Formula; Space group; System; Functional; Remark; Result
Na3Lu2IrO6; C2/m, monoclinic; -; ML-HSE06; -; estimated band gap 3.96 eV
amorphous Au73Zn12Hf9Ba6 oxide; -; -; ML-r²SCAN+rVV10; a learned potential made the glass; Young's modulus 60 GPa
K4Y3NpS8; R-3m, rhombohedral; -; ML-r²SCAN+rVV10; -; estimated band gap 0.91 eV
As15YGa16O48; R32, rhombohedral; -; ML-HSE06; -; estimated band gap 5.02 eV
CsRu11O44(IO3); P1; -; ML-optB86b-vdW; -; energy of formation -0.73 eV/atom
Co2Si/Si(100) interface, with Pt segregated at the interface; -; -; ML-r2SCAN; -; interface energy 0.45 J/m²
Ca2CoO4; P-31m, trigonal; -; ML-r²SCAN+U; without LO-TO splitting; top optical phonon 647 cm-1
GeAlO2 (0001) surface; R-3m, rhombohedral; -; ML-r2SCAN; -; work function 4.37 eV
ScMgAgSn; Pmmm, orthorhombic; -; ML-r2SCAN; -; plasma frequency 4.94 eV
hexagonal AlB2(0001)/tetragonal FeGa3(101) stack; -; -; ML-r²SCAN+rVV10 with HSE06 band edges; this method failed a lab check; electron barrier 0.29 eV
As2MoO8; P1, triclinic; O_{i} defect; ML-HSE06; further charges may be stable; transition level above valence band (+1/0) 2.07 eV
monolayer TiS3 on Al(110); -; -; ML-r²SCAN+rVV10 with HSE06 band edges; this method failed a lab check; electron barrier 0.12 eV